Output of a DFT surrogate for possibly hypothetical materials (not simulated directly)

Task: estimate the ML-r²SCAN+rVV10 result for LaScIn2Br6F6 [C2].
Answer: atomisation energy per atom 4.32 eV atom⁻¹

Task: estimate the ML-r2SCAN meta-GGA result for Ga3Cu4Sb3TeS10 [P1].
Answer: atomisation energy per atom 3.48 eV atom⁻¹

Q: What does ML-r2SCAN meta-GGA give for La3Pd4Au2 [C2/m]?
A: The atomisation energy per atom is 4.76 eV atom⁻¹.

Q: What does ML-r2SCAN meta-GGA give for SrYZr6Fe4 [F-43m]?
A: The atomisation energy per atom is 4.76 eV atom⁻¹.

Q: What does ML-r2SCAN meta-GGA give for InZrIr2 [P21/m]?
A: The atomisation energy per atom is 6.28 eV atom⁻¹.

Q: What does ML-r2SCAN meta-GGA give for ScCu8Ir5 [Cmmm]?
A: The atomisation energy per atom is 5.11 eV atom⁻¹.

Q: What does ML-r2SCAN meta-GGA give for Cr3Al3Nb10O [R3m]?
A: The atomisation energy per atom is 5.55 eV atom⁻¹.

Task: estimate the ML-r2SCAN meta-GGA result for BaPtCoIn2 [P4/nmm].
Answer: atomisation energy per atom 3.85 eV atom⁻¹